Machine-learning estimates, not calculations

- KMgH$_{3}$ (110) with a bcc W (110) overlayer: surrogate r2SCAN+rVV10 (remark: this method failed a lab check: work of separation) work of separation 2 J/m²
- Cu (111) with a Ta (111) overlayer: surrogate r2SCAN+rVV10 work of separation 3.6 J/m²
- hexagonal Co (0001) with a LiGa (110) overlayer: surrogate r2SCAN+rVV10 work of separation 2.9 J/m²
- YIr$_{2}$ (111) with a HoTl (100) overlayer: surrogate r2SCAN+rVV10 work of separation 3.7 J/m²
- Au (111) with a TiAl (101) overlayer: surrogate r2SCAN+rVV10 work of separation 3.6 J/m²
- PdSb$_{2}$ (100) with a NdTe (100) overlayer: surrogate r2SCAN+rVV10 work of separation 1.3 J/m²
- NdSe (100) with a Pt$_{6}$Si$_{5}$ (001) overlayer: surrogate r2SCAN+rVV10 work of separation 2.1 J/m²
- Ni (111) on top of Al-terminated 312 MAX-structured Ti$_{3}$AlC$_{2}$ (0001): surrogate r2SCAN+rVV10 (remark: this method has passed no lab check, and failed one on pairs that react) work of separation 4.4 J/m²
- tetragonal ZrO$_{2}$ (100) with a CaTi$_{2}$O$_{4}$ (001) overlayer: surrogate r2SCAN+rVV10 (remark: this method failed a lab check: work of separation) work of separation 1.7 J/m²
- RbSmSe$_{2}$ (10$\bar{1}$4) with a Rh$_{2}$P (111) overlayer: surrogate r2SCAN+rVV10 (remark: this method failed a lab check: work of separation) work of separation 1 J/m²
- Ibam Ba2ZnBi2(010) on I-42m Zr3GeO8(001): surrogate r2SCAN+rVV10 work of separation 0.8 J/m²
- Pm-3m YPt3(110) on P63/mmc Zr3Al3C5(0001): surrogate r2SCAN+rVV10 work of separation 4.1 J/m²